Estimates, from a fitted model

For each compound: ML-estimated lattice constant [ångströms]; ML-estimated linear thermal expansion coefficient [×10⁻⁶ K⁻¹]
InYbF₂ [#225] | 4.533, 21.0
PtCa₂N₂ [#139] | 3.943, 15.9
Pt12.3Co17.7Cu9.6Mo20.4Ni40 [Fm-3m] | 5.133, 11.0
NaH₀.₉F₀.₁ [#225] | 5.824, 47.5
CoAlGe [#129] | 4.041, 11.3
K₄Sb₂Zn [#166] | 6.084, 30.7
PrTbO3 [Ia-3] | 9.01, 8.8
Ca₃.₅Cu₃.₅Co₆O₁₈ [#165] | 5.989, 12.1
Al₃LaP₂H₆O₁₄ [#166] | 8.10, 9.8
CrKCs₂Cl₆ [#225] | 10.56, 32.5
CoFeInV [#225] | 6.37, 12.2
Ga₃Lu₅ [#193] | 8.43, 12.9
Nb₀.₁₃Mo₀.₈₇B₂ [#191] | 3.002, 6.9
As₃Pb₅O₉F [#176] | 9.75, 18.1
MnSi₂Ge [#225] | 6.80, 13.1
Lu12Fe0.4Pb4.6 [I4/mmm] | 8.57, 13.3